Calculated results with some random noise added

compound	symmetry	case	theory	remark	result
α-quartz SiO2	-	nearest-neighbour configuration of the Al_Si substitutional defect and substitutional Sn on the Si site	approximate HSE06	-	equilibrium binding energy at the valence band's top 0.24 eV
wurtzite AlN	P63mc	substitutional zirconium on the aluminum sublattice beside substitutional germanium on the aluminum sublattice	approximate HSE06	-	binding energy (positive if they attract) (Ge_Al(-1) + Zr_Al(+1) → Ge_Al–Zr_Al(0)) 1.27 eV
wurtzite GaN	P63mc	C-on-N substitution in the first coordination shell of the Mg-on-Ga substitution	approximate HSE06	the host may rearrange around C_N(+3)	binding energy when E_F lies at the valence band's top 3.19 eV
α-Al2O3	-	Si on Al's site next to Ti on Al's site	approximate HSE06	-	stabilization energy of the pair in Si_Al(+1) + Ti_Al(0) → Si_Al–Ti_Al(+1) 0 eV
cubic Y2O3	Ia-3	Zr on Y's site next to interstitial H	approximate HSE06	-	binding energy (positive if they attract) (Zr_Y(+1) + H_i(-1) → Zr_Y–H_i(0)) 0.27 eV
monoclinic HfO2	-	substitutional Ti on the Hf sublattice beside a S atom occupying an O site	approximate HSE06	-	pair binding energy at total charge 0 0.08 eV
4H-SiC	-	complex of Be substituting for Si and Cl at a C site	approximate HSE06	-	binding energy (positive if they attract) (between neutral defects) 6.99 eV
silicon	-	Te on Si's site next to Te on Si's site	approximate HSE06	-	binding energy (positive if they attract) (Te_Si(0) + Te_Si(+1) → Te_Si–Te_Si(+1)) 1.4 eV